Approximate values from a learned model for real and hypothetical materials

Formula & Space group & System & Method & Remark & Result \\
\hline
Mn3Se2Te2 & C2/m, monoclinic & - & ML-r²SCAN & - & room-temperature resistivity 81 μΩ cm \\
W3Sr on amorphous SiO2 & - & - & ML-r²SCAN & a learned potential made the glass; this method failed a lab check & eWF 2.97 eV \\
CaSnO3/KNb0.5Sb0.5O3 heterojunction, (001) orientation, at the in-plane lattice constant of La0.5Y0.5ScO3 & - & - & an ML model of a dielectric-dependent hybrid + SOC & this method failed a lab check & valence band offset of CaSnO3 with respect to KNb0.5Sb0.5O3 -0.39 eV \\
BeZnTe2 & Pna21, orthorhombic & evaluated at temperature T = 300 K & ML-r²SCAN & - & lattice contribution to thermal conductivity in the isotopically pure limit 15.4 W/mK \\
PbFCl-type NdSF & - & - & ML-r²SCAN & - & optical dielectric constant 5.40 \\
a-SiB1.4C4.267 (2.628 g/cm3) & - & - & ML-r²SCAN+rVV10 & a learned potential made the glass & elastic modulus 293 GPa \\
Co4NaN4 & P21/m, monoclinic & (011) surface & ML-r²SCAN & - & E_surf 0.85 J m-2 \\
GaCo4Mn2 & Pmmn, orthorhombic & - & ML-r²SCAN & - & predicted band gap 0.00 eV \\
Dy2SiC & C2/m & (100) surface & ML-r²SCAN & - & electron work function 3.09 eV \\
amorphous SiO2/HfO2 with a mixed-oxide dipole layer (75% Lu, 25% Ag) & - & - & ML-r²SCAN & a learned potential made the glass; this method failed a lab check; the HfO2 is largely crystalline & threshold voltage shift -0.592 V \\
K(110) on LiTaO3(10−10) & - & - & ML-r²SCAN+rVV10 & this method failed a lab check & reversible work per unit area to separate the interface into two free surfaces 0.63 J m-2 \\
AgCd2InSb4 & Pc & Sb vacancy & ML-HSE & further charges may be stable & (0/+) level relative to the valence band maximum 0.32 eV \\
Ca3VN3(001)/B(11-20) interface & - & - & ML-r²SCAN+rVV10 & this method failed a lab check & work per unit area to separate the interface into two free surfaces 2.61 J m-2 \\
Fe6Mg6YLa22 & P4/mmm, tetragonal & - & ML-r²SCAN & - & predicted band gap 0.00 eV \\
Zr6B5N & C2/m, monoclinic & - & ML-r²SCAN & - & modulus of rigidity 138 GPa \\
SnTi3Am6Sm2O20 & P4/m, tetragonal & - & ML-r²SCAN & - & E_form -3.28 eV/atom \\
amorphous ZrO2 with a largely disordered CuAl overlayer & - & - & ML-r²SCAN & a learned potential made the glass & work of separation W_sep without relaxation 2.30 J m-2 \\
SnGe9Sb4Se12S8 & P21/c, monoclinic & - & ML-r²SCAN+rVV10 & - & modulus of rigidity 16.1 GPa \\
ZnSiP2 & I-42d, tetragonal & O_P & ML-HSE & further charges may be stable & (−/0) level relative to the valence band maximum 1.51 eV \\
InAu5Fe & Pnma, orthorhombic & Au–In exchange defect, charge: 0 & ML-r²SCAN & - & formation energy of a close antisite pair 0.16 eV \\
C34H26Mn2F8O10 & C2, monoclinic & - & ML-r²SCAN+rVV10 & - & B0 13.5 GPa \\
Ga3Rh2Ba & Cmcm, orthorhombic & (100) surface & ML-r²SCAN+rVV10 & - & E_surf 1.10 J m-2 \\
Cs6Ta5ReSLi4F30 & P1 & - & ML-r²SCAN & - & ε∞ (r2SCAN) 2.38 \\
C15H10FNO2 & P-1 & - & ML-r²SCAN+rVV10 & - & effective mass of a hole (m*h) 8.4 m₀ \\